Surrogate-model predictions

1. zircon-type ZrSiO4, Hf-for-Zr substitution next to the F interstitial (Hf_Zr–F_i): estimated HSE06 (remark: shallow levels aren't counted) transition level below conduction band (0/-1) 4.97 eV
2. theta-aluminum oxide, Cu-for-Al substitution next to the F interstitial (Cu_Al–F_i): ML-predicted HSE06 (remark: shallow levels aren't counted) transition level above valence band (+1/0) 0.43 eV
3. 4H-silicon carbide, Au-for-Si substitution next to a F-for-Si substitution (Au_Si–F_Si): ML-HSE06 binding energy (positive if they attract) (Au_Si(0) + F_Si(+1) → Au_Si–F_Si(+1)) 1.82 eV
4. tetragonal rutile stannic oxide, C-for-O substitution next to a Ca-for-Sn substitution (C_O–Ca_Sn): surrogate HSE06 binding energy (positive if they attract) (C_O(+6) + Ca_Sn(-2) → C_O–Ca_Sn(+4)) 5.22 eV
5. wurtzite zinc(II) oxide (P6_3mc), In-for-Zn substitution next to a Nb-for-Zn substitution (In_Zn–Nb_Zn): ML-predicted HSE06 (remark: shallow levels aren't counted) transition level above valence band (+3/+2) 1.56 eV
6. boron arsenide (F-43m), Br hopping between interstitial positions, zinc-blende, charge state +1: ML-HSE06 migration barrier 1.66 eV
7. cubic indium(III) oxide, Ca-for-In substitution next to a S-for-O substitution (Ca_In–S_O): ML-estimated HSE06 (remark: shallow levels aren't counted) transition level above valence band (+5/+3) 1.11 eV
8. monoclinic zirconium dioxide, Mo-for-Zr substitution next to the Co interstitial (Mo_Zr–Co_i): ML-estimated HSE06 binding energy (positive if they attract) (Mo_Zr(-1) + Co_i(-1) + e⁻ → Mo_Zr–Co_i(-3)) 0.67 eV
9. MgO (Fm-3m), S on O's site next to interstitial H: surrogate HSE06 (remark: shallow levels aren't counted) transition level above valence band (+3/+1) 0.09 eV
10. zinc-blende gallium(III) arsenide (F-43m), Sb-for-Ga substitution next to a Zr-for-Ga substitution (Sb_Ga–Zr_Ga): ML-predicted HSE06 binding energy (positive if they attract) (Sb_Ga(+2) + Zr_Ga(+1) + e⁻ → Sb_Ga–Zr_Ga(+2)) -0.3 eV
11. low quartz (silicon dioxide), Ge-for-Si substitution next to a Te-for-O substitution (Ge_Si–Te_O): surrogate HSE06 binding energy (positive if they attract) (between neutral defects) 0.63 eV
12. wurtzite AlN (P63mc), C on Al's site next to Mg on Al's site: ML-estimated HSE06 (remark: shallow levels aren't counted) transition level above valence band (0/-2) 4.53 eV
13. germania (P3_121), B hopping between interstitial positions, α-quartz, charge state +3: surrogate r2SCAN migration barrier 0.83 eV
14. diamond-cubic germanium, C substitutional next to a Te substitutional (C_Ge–Te_Ge): estimated HSE06 (remark: shallow levels aren't counted) transition level above valence band (+1/0) 0.5 eV
15. zinc telluride (F-43m), Ge–vacancy pair moving on the Zn sublattice, zinc-blende, charge state -2: ML-estimated r2SCAN migration barrier 1.57 eV
16. ordered Hf0.5Zr0.5O2 (Pc), P-for-Zr substitution next to a Sr-for-Zr substitution (P_Zr–Sr_Zr), compositionally ordered alloy: estimated HSE06 binding energy (positive if they attract) (Fermi level at mid-gap) 1 eV
17. diamond (carbon), N substitutional next to an O substitutional (N_C–O_C): surrogate HSE06 binding energy (positive if they attract) (N_C(0) + O_C(0) → N_C–O_C(0)) 3.74 eV
18. beta-Ga2O3 (C2/m), As on O's site next to Ge on Ga's site: surrogate HSE06 binding energy (positive if they attract) (Fermi level at the conduction band's bottom) 0.77 eV
19. molybdenum disulphide (P6_3/mmc), He hopping between interstitial positions, bulk 2H, charge state +2: estimated r2SCAN migration barrier 0.91 eV
20. titania (I4_1/amd), Mo hopping between interstitial positions, anatase, charge state +6: ML-HSE06 migration barrier 2.35 eV
21. hexagonal gallium(III) nitride, Fe-for-Ga substitution next to an Y-for-Ga substitution (Fe_Ga–Y_Ga): ML-predicted HSE06 binding energy (positive if they attract) (Fermi level at the valence band's top) 0.13 eV
22. zinc-blende indium(III) phosphide (F-43m), Hf-for-In substitution next to a vacant P site (Hf_In–Va_P): ML-predicted HSE06 binding energy (positive if they attract) (Hf_In(+1) + v_P(+1) → Hf_In–v_P(+2)) -0.26 eV
23. hafnium orthosilicate (I4_1/amd), In-for-Hf substitution next to a Zn-for-Si substitution (In_Hf–Zn_Si): ML-HSE06 binding energy (positive if they attract) (In_Hf(0) + Zn_Si(+1) → In_Hf–Zn_Si(+1)) 0.58 eV
24. tetragonal SrTiO3 (I4/mcm), Al on Ti's site next to Re on Ti's site: estimated HSE06 binding energy (positive if they attract) (Al_Ti(0) + Re_Ti(+3) → Al_Ti–Re_Ti(+3)) 0.05 eV